# Approximate values from a learned model for possibly hypothetical materials (not simulated directly)

crystal & space group & case & theory & remark & result \\
\hline
HNbSTe & R3m, No. 160 & - & ML-r2SCAN+rVV10 & - & hole effective mass m$_{h}$* 0.81 m_e \\
Be$_{4}$CaMgP$_{4}$ & P2/m, No. 10 & - & ML-r2SCAN and r2SCAN+rVV10 & - & static relative permittivity 16.6 \\
Ir3Be2Ag & P-3m1 & (0001) surface & ML-r2SCAN meta-GGA & - & WF 4.60 eV \\
a-Ni–Ta–La–Si (74 at.% Ni, 8 at.% Ta, 8 at.% La and 10 at.% Si) & - & - & ML-r2SCAN meta-GGA & a learned potential made the glass; the modulus is about 15% above a fully relaxed glass's & Young's modulus E 108 GPa \\
HfKO$_{12}$ThV$_{3}$ & P1, No. 1 & - & ML-HSE06 hybrid DFT & - & high-frequency dielectric constant 3.50 \\
K$_{2}$O$_{5}$Si$_{2}$Ti$_{2}$Zr$_{3}$ & P$\bar{3}$m1, No. 164 & - & ML-r2SCAN meta-GGA & - & shear modulus μ 59 GPa \\
AgCaCl$_{4}$Cu & Amm2, No. 38 & - & ML-HSE06 hybrid DFT & - & predicted band gap 3.30 eV \\
a-Zr–Ca–B–P (64 at.% Zr, 25 at.% Ca, 8 at.% B and 3 at.% P) & - & - & ML-r2SCAN meta-GGA & a learned potential made the glass & ΔE$_{form}$ 0.06 eV/atom \\
GaO$_{4}$Sb & I4$_{1}$/a, No. 88 & - & ML-r2SCAN meta-GGA & - & average lattice thermal conductivity κ$_{L}$ at 300 K without isotope scattering (Boltzmann transport equation, r2SCAN) 11.8 W/(m K) \\
MgNiO$_{6}$Ti$_{2}$ & R3, No. 146 & - & ML-r2SCAN+U & without LO-TO splitting & ω$_{max}$(Γ) 724 1/cm \\
BaAgSb (10$\bar{1}$2) (P6$_{3}$/mmc) grown on IrF$_{3}$ (10$\bar{1}$4) (R$\bar{3}$c) & - & - & ML-r2SCAN+rVV10 & this method failed a lab check & work of separation 2.55 J/m2 \\
Ti$_{2}$W$_{3}$ & I4/mmm, No. 139 & - & ML-r2SCAN meta-GGA & - & plasma frequency ω$_{p}$ 5.33 eV \\